Estimates, from a fitted model

Columns: ML-estimated ion-clamped dielectric constant; ML-estimated band gap [electron volts]; ML-estimated T_m [kelvin]
aluminum iron tin selenide Al<sub>2</sub>FeSnSe<sub>6</sub> 6.8, 1.40, 1131
Ag<sub>2</sub>TiSO<sub>6</sub> 3.86, 2.94, 994
SeO 4.50, 3.07, 496
scandium iodide 4.79, 2.76, 1009
barium magnesium molybdenum nitride Ba<sub>2</sub>MgMoN<sub>4</sub> 5.6, 2.23, 1709
europium beryllium phosphide EuBe<sub>2</sub>P<sub>2</sub> 9.6, 0.97, 1908
Sr6ZrGa6BrN11 5.0, 2.70, 1840
Bi<sub>4</sub>O<sub>4</sub>Cl<sub>3</sub>F 5.5, 3.36, 986
Sr<sub>5</sub>Si<sub>2</sub>As<sub>6</sub> 8.5, 1.21, 1593
sodium chromium titanium oxide NaCrTiO<sub>4</sub> 4.28, 2.11, 1769
tantalum cobalt sulfide Ta<sub>2</sub>CoS<sub>5</sub> (No. 63) 20.7, 0.38, 1516
Sr5Si2N6 4.71, 2.64, 1718
aluminum monosulfide (No. 160) 5.7, 2.65, 1413
MnSn2O4 4.52, 2.27, 1308
sodium europium zinc fluoride NaEuZnF<sub>6</sub> 2.12, 4.60, 1156
barium magnesium indium oxide Ba<sub>2</sub>Mg<sub>2</sub>In<sub>12</sub>O<sub>22</sub> (No. 166) 3.93, 3.35, 1920